| Compound | Symmetry | Theory | Distance to the next conduction band [eV] |
|---|---|---|---|
| Cs4KCuAs2 | P3m1 | ML-r2SCAN+rVV10 | 0.87 |
| CsSrP3O9 | Pnma, #62 | ML-r2SCAN | 0.76 |
| SrSbF5 | Pbcm, #57 | ML-r2SCAN | 0.19 |
| C10H10Cl4N4Zn | C2/c | ML-r2SCAN+rVV10 | 0.00 |
| CdIn4As4S | R3m | ML-r2SCAN+rVV10 | 1.09 |
| Bi2Si2O7 | C2/c, #15 | ML-r2SCAN | 0.63 |
| RaGeTeO6 | P312, #149 | ML-r2SCAN | 2.81 |
| BaSc2Se4 (barium scandium selenide) | P2/m, #10 | ML-r2SCAN+rVV10 | 0.38 |